Output of a DFT surrogate:

When In0.625Ga0.375Sb/In0.4375Al0.5625As on InAs(001) is calculated with ML-HSE06 + SOC (remark: this method failed a lab check), the valence band offset ΔE$_v$ (positive if lower in In$_{0.4375}$Al$_{0.5625}$As) is 0.95 eV. We ran ML-HSE06 + SOC on Al$_{0.9375}$In$_{0.0625}$Sb/Ga$_{0.3125}$Al$_{0.6875}$Sb on InAs(001) (remark: this method failed a lab check) and found that its valence band offset ΔE$_v$ (positive if lower in Al$_{0.6875}$Ga$_{0.3125}$Sb) is -0.09 eV. When Ga$_{0.1875}$In$_{0.8125}$P/Al$_{0.5}$In$_{0.5}$P on GaAs(001) is calculated with ML-HSE06 + SOC (remark: this method failed a lab check), the valence band offset ΔE$_v$ (positive if lower in In$_{0.5}$Al$_{0.5}$P) is 0.39 eV. We ran ML-HSE06 + SOC on CdSe/CdTe$_{0.3125}$Se$_{0.6875}$ on ZnTe(001) (remark: this method failed a lab check) and found that its valence band offset ΔE$_v$ (positive if lower in CdSe$_{0.6875}$Te$_{0.3125}$) is -0.44 eV. We ran ML-HSE06 + SOC on In0.625Al0.25Ga0.125P/GaP0.5Sb0.5 on ZnTe(001) (remark: this method failed a lab check) and found that its valence band offset ΔE$_v$ (positive if lower in GaP$_{0.5}$Sb$_{0.5}$) is -0.66 eV. When Zn$_{0.75}$Cd$_{0.25}$Se$_{0.4375}$Te$_{0.5625}$/In$_{0.9375}$Al$_{0.0625}$As$_{0.75}$P$_{0.25}$ on InAs(001) is calculated with ML-HSE06 + SOC (remark: this method failed a lab check), the valence band offset ΔE$_v$ (positive if lower in In$_{0.9375}$Al$_{0.0625}$As$_{0.75}$P$_{0.25}$) is -0.19 eV. We ran ML-HSE06 + SOC on Al$_{0.6875}$In$_{0.3125}$As/CdS on GaSb(110) (remark: this method failed a lab check) and found that its valence band offset ΔE$_v$ (positive if lower in CdS) is 1.16 eV. We ran ML-HSE06 + SOC on Ga$_{0.6875}$Al$_{0.3125}$N/In$_{0.125}$Al$_{0.375}$Ga$_{0.5}$N on In$_{0.3125}$Al$_{0.6875}$N(0001) (remark: this method failed a lab check) and found that its valence band offset ΔE$_v$ (positive if lower in In$_{0.125}$Al$_{0.375}$Ga$_{0.5}$N) is 0.01 eV. When GaN/In0.3125Al0.6875N on Mg0.1875Zn0.8125O(10−10) is calculated with ML-HSE06 + SOC (remark: this method failed a lab check), the valence band offset ΔE$_v$ (positive if lower in In$_{0.3125}$Al$_{0.6875}$N) is 0.13 eV. We ran ML-HSE06 + SOC on Ge$_{0.96875}$Si$_{0.03125}$/Ge$_{0.75}$Si$_{0.25}$ on Ge(001) (remark: this method failed a lab check) and found that its valence band offset ΔE$_v$ (positive if lower in Si$_{0.25}$Ge$_{0.75}$) is 0.13 eV. When In0.5Al0.0625Ga0.4375As/GaAs0.1875P0.8125 on GaP0.6875Sb0.3125(001) is calculated with ML-HSE06 + SOC (remark: this method failed a lab check), the valence band offset ΔE$_v$ (positive if lower in GaAs$_{0.1875}$P$_{0.8125}$) is 0.37 eV. We ran ML-HSE06 + SOC on ZnO/Al$_{0.9375}$In$_{0.0625}$N on GaN(0001) (remark: this method failed a lab check) and found that its valence band offset ΔE$_v$ (positive if lower in In$_{0.0625}$Al$_{0.9375}$N) is 0.62 eV. When Mg$_{0.25}$Cd$_{0.75}$S/InP on In$_{0.4375}$Ga$_{0.5625}$As(001) is calculated with ML-HSE06 + SOC (remark: this method failed a lab check), the valence band offset ΔE$_v$ (positive if lower in InP) is -1.13 eV. We ran ML-HSE06 + SOC on In$_{0.375}$Al$_{0.625}$As$_{0.25}$P$_{0.75}$/Ga$_{0.5625}$In$_{0.4375}$As on GaAs(001) (remark: this method failed a lab check) and found that its valence band offset ΔE$_v$ (positive if lower in In$_{0.4375}$Ga$_{0.5625}$As) is -0.81 eV. We ran ML-HSE06 + SOC on AlP$_{0.375}$As$_{0.625}$/Ga$_{0.625}$Al$_{0.375}$P on Al$_{0.375}$Ga$_{0.625}$As(001) (remark: this method failed a lab check) and found that its valence band offset ΔE$_v$ (positive if lower in Al$_{0.375}$Ga$_{0.625}$P) is -0.17 eV. We ran ML-HSE06 + SOC on Ga$_{0.5625}$In$_{0.4375}$As/In$_{0.125}$Al$_{0.125}$Ga$_{0.75}$As on In$_{0.375}$Ga$_{0.625}$As(001) (remark: this method failed a lab check) and found that its valence band offset ΔE$_v$ (positive if lower in In$_{0.125}$Al$_{0.125}$Ga$_{0.75}$As) is 0.01 eV. When Cd$_{0.125}$Zn$_{0.875}$Se/Zn$_{0.5625}$Mg$_{0.4375}$S$_{0.1875}$Se$_{0.8125}$ on ZnS$_{0.5}$Te$_{0.5}$(001) is calculated with ML-HSE06 + SOC (remark: this method failed a lab check), the valence band offset ΔE$_v$ (positive if lower in Zn$_{0.5625}$Mg$_{0.4375}$S$_{0.1875}$Se$_{0.8125}$) is 0.46 eV. When AlAs0.1875P0.8125/In0.125Ga0.875P on InP(110) is calculated with ML-HSE06 + SOC (remark: this method failed a lab check), the valence band offset ΔE$_v$ (positive if lower in In$_{0.125}$Ga$_{0.875}$P) is -0.43 eV. When In$_{0.1875}$Al$_{0.125}$Ga$_{0.6875}$As/Al$_{0.5}$In$_{0.5}$P on GaAs(001) is calculated with ML-HSE06 + SOC (remark: this method failed a lab check), the valence band offset ΔE$_v$ (positive if lower in In$_{0.5}$Al$_{0.5}$P) is 0.78 eV. We ran ML-HSE06 + SOC on Mg$_{0.3125}$Cd$_{0.125}$Zn$_{0.5625}$O/Zn$_{0.625}$Mg$_{0.375}$O on AlN(0001) (remark: this method failed a lab check) and found that its valence band offset ΔE$_v$ (positive if lower in Mg$_{0.375}$Zn$_{0.625}$O) is 0.11 eV. We ran ML-HSE06 + SOC on Hg0.25Zn0.625Cd0.125S/AlP on Ge(110) (remark: this method failed a lab check) and found that its valence band offset ΔE$_v$ (positive if lower in AlP) is -0.45 eV. When In$_{0.75}$Al$_{0.25}$As$_{0.3125}$P$_{0.125}$Sb$_{0.5625}$/Hg$_{0.3125}$Mg$_{0.6875}$Se$_{0.25}$Te$_{0.75}$ on CdTe(001) is calculated with ML-HSE06 + SOC (remark: this method failed a lab check), the valence band offset ΔE$_v$ (positive if lower in Hg$_{0.3125}$Mg$_{0.6875}$Se$_{0.25}$Te$_{0.75}$) is 0.77 eV. We ran ML-HSE06 + SOC on In$_{0.5}$Ga$_{0.5}$As$_{0.5}$Sb$_{0.5}$/Al$_{0.9375}$In$_{0.0625}$As on InP(001) (remark: this method failed a lab check) and found that its valence band offset ΔE$_v$ (positive if lower in In$_{0.0625}$Al$_{0.9375}$As) is 0.93 eV. We ran ML-HSE06 + SOC on In$_{0.25}$Al$_{0.1875}$Ga$_{0.5625}$As/AlAs on GaP(001) (remark: this method failed a lab check) and found that its valence band offset ΔE$_v$ (positive if lower in AlAs) is 0.60 eV. We ran ML-HSE06 + SOC on In0.4375Ga0.5625As/Cd0.8125Mg0.1875Se on GaSb(001) (remark: this method failed a lab check) and found that its valence band offset ΔE$_v$ (positive if lower in Cd$_{0.8125}$Mg$_{0.1875}$Se) is 1.08 eV. When ZnS$_{0.5625}$Se$_{0.125}$Te$_{0.3125}$/AlAs on In$_{0.875}$Ga$_{0.125}$As$_{0.1875}$P$_{0.8125}$(110) is calculated with ML-HSE06 + SOC (remark: this method failed a lab check), the valence band offset ΔE$_v$ (positive if lower in AlAs) is -0.17 eV. When In0.25Al0.75As/In0.25Al0.75As0.75Sb0.25 on GaAs(001) is calculated with ML-HSE06 + SOC (remark: this method failed a lab check), the valence band offset ΔE$_v$ (positive if lower in In$_{0.25}$Al$_{0.75}$As$_{0.75}$Sb$_{0.25}$) is -0.47 eV. We ran ML-HSE06 + SOC on Si$_{0.71875}$Ge$_{0.15625}$Sn$_{0.125}$/Ge$_{0.75}$Si$_{0.25}$ on Si$_{0.875}$Sn$_{0.125}$(001) (remark: this method failed a lab check) and found that its valence band offset ΔE$_v$ (positive if lower in Si$_{0.25}$Ge$_{0.75}$) is -0.16 eV. We ran ML-HSE06 + SOC on InP/GaSb$_{0.0625}$As$_{0.9375}$ on GaP(001) (remark: this method failed a lab check) and found that its valence band offset ΔE$_v$ (positive if lower in GaAs$_{0.9375}$Sb$_{0.0625}$) is -0.43 eV. We ran ML-HSE06 + SOC on AlSb$_{0.625}$As$_{0.375}$/Al$_{0.1875}$Ga$_{0.8125}$As$_{0.875}$P$_{0.125}$ on InAs(001) (remark: this method failed a lab check) and found that its valence band offset ΔE$_v$ (positive if lower in Al$_{0.1875}$Ga$_{0.8125}$As$_{0.875}$P$_{0.125}$) is -0.16 eV. When Ga$_{0.1875}$In$_{0.8125}$As/AlAs on AlAs$_{0.375}$Sb$_{0.625}$(001) is calculated with ML-HSE06 + SOC (remark: this method failed a lab check), the valence band offset ΔE$_v$ (positive if lower in AlAs) is 0.33 eV. When InAs0.125P0.875/AlAs0.1875Sb0.8125 on GaAs(001) is calculated with ML-HSE06 + SOC (remark: this method failed a lab check), the valence band offset ΔE$_v$ (positive if lower in AlAs$_{0.1875}$Sb$_{0.8125}$) is -0.77 eV.